Compound, Symmetry, Functional, Incompressibility [GPa]
Rb2S, Pnma, ML-r²SCAN+rVV10, 18
Hf4MgGeC2, P-6m2, ML-r2SCAN meta-GGA, 131
monoclinic Ba2Ta4Se3Sb5, "Pm, no. 6", ML-r²SCAN+rVV10, 73
tetragonal silver manganese phosphide AgMnP, "P4/nmm, no. 129", ML-r2SCAN meta-GGA, 78